Estimates for ideal, clean interfaces

estimated r2SCAN+rVV10 gives MoO<sub>3</sub>(100) (Pnma) covered by LaCuO<sub>3</sub>(11-20) (R-3c) (remark: this method failed a lab check: work of separation) a work of separation of 0.34 J/m².
estimated r2SCAN+rVV10 predicts that Si(100) (Fd-3m) covered by IrP<sub>3</sub>(110) (Im-3) has a work of separation of 2.42 J/m².
estimated r2SCAN+rVV10 predicts that SrSn(111) (Cmcm) covered by TaMoN(001) (P4/nmm) has a work of separation of 1.1 J/m².
estimated r2SCAN+rVV10 predicts that MoB<sub>2</sub>(10-11) (R-3m) covered by In(101) (I4/mmm) has a work of separation of 2.63 J/m².